ML-r2SCAN predicts that monoclinic Pa2Cu9W3O20 in P21/c, monoclinic has an αV/3 at 300 K of 6 10⁻⁶/K.
ML-r2SCAN predicts that orthorhombic BeZn7Se8 in Pmc21, orthorhombic has an αV/3 at 300 K of 8 10⁻⁶/K.